Estimated by a model fitted to DFT

ML-r²SCAN+rVV10 predicts that P2/c LuTaO4(010) on Pnma BaI2(101) has a work of interfacial separation of 0.35 J/m².

ML-r²SCAN+rVV10 predicts that ZrTe3(10-1) on a LaNi2(100) substrate has a work of interfacial separation of 2.35 J/m².

ML-r²SCAN+rVV10 gives HfGe2(010) on a HfB2(0001) substrate a work of interfacial separation of 4.83 J/m².

ML-r²SCAN+rVV10 predicts that Sn(100) on a Fe(110) substrate has a work of interfacial separation of 2.88 J/m².

ML-r²SCAN+rVV10 predicts that Pnma Ru2Si(100) on Fm-3m HoS(100) has a work of interfacial separation of 2.83 J/m².

ML-r²SCAN+rVV10 gives RbIO3(11-20) on a Sr2GeSe4(100) substrate a work of interfacial separation of 0.64 J/m².

ML-r²SCAN+rVV10 predicts that Co2Si(100) on a TiSi2(021) (Cmcm) substrate has a work of interfacial separation of 4.87 J/m².

ML-r²SCAN+rVV10 gives HfTe3(001) on a VN(100) substrate a work of interfacial separation of 1.07 J/m².

ML-r²SCAN+rVV10 predicts that NbIr(101) on a BaCu2O2(001) substrate (remark: this method failed a lab check: work of separation) has a work of interfacial separation of 2.32 J/m².

ML-r²SCAN+rVV10 gives Hf(0001) on GaN(11−20) (wurtzite structure) (remark: this method failed its lab check) a work of separation (WoS) of 3.27 J/m².

ML-r²SCAN+rVV10 gives SnO2(101) on a BaSiO3(001) substrate a work of interfacial separation of 1.34 J/m².

ML-r²SCAN+rVV10 predicts that Ca(111) on a LiGa(111) substrate has a work of interfacial separation of 1.06 J/m².

ML-r²SCAN+rVV10 gives ThN(111) on a Be(0001) substrate a work of interfacial separation of 3.19 J/m².

ML-r²SCAN+rVV10 gives BP(110) on a Li3Sb(110) substrate a work of interfacial separation of 1.15 J/m².

ML-r²SCAN+rVV10 gives Mg2Sn(111) on a SbI3(0001) substrate a work of interfacial separation of 0.38 J/m².

ML-r²SCAN+rVV10 gives Ca4As2O(001) on a Bi12GeO20(100) substrate a work of interfacial separation of 1.09 J/m².

ML-r²SCAN+rVV10 gives Pd(111) on a Cu(110) substrate a work of interfacial separation of 3.52 J/m².

ML-r²SCAN+rVV10 gives the TiN(001)/MgWO4(−111) interface (remark: this method failed a lab check: a work of adhesion's change between two substrates) a work of separation (WoS) of 1.06 J/m².

ML-r²SCAN+rVV10 predicts that Cu(100) on an YSi(010) substrate has a work of interfacial separation of 2.29 J/m².

ML-r²SCAN+rVV10 gives Pnma HfSi(210) on C2/m Ta2Te3(20-1) a work of interfacial separation of 0.73 J/m².

ML-r²SCAN+rVV10 predicts that LuIr2(111) on a CaTe(100) substrate (remark: this method failed a lab check: work of separation) has a work of interfacial separation of 1.63 J/m².

ML-r²SCAN+rVV10 gives NiSb(10-11) on an AuSn(0001) substrate a work of interfacial separation of 2.07 J/m².

ML-r²SCAN+rVV10 gives NbSe3(10-1) on a RbI(100) substrate (remark: this method failed a lab check: work of separation) a work of interfacial separation of 0.22 J/m².

ML-r²SCAN+rVV10 gives CuAl(001) on a Ti2O(0001) substrate a work of interfacial separation of 3.73 J/m².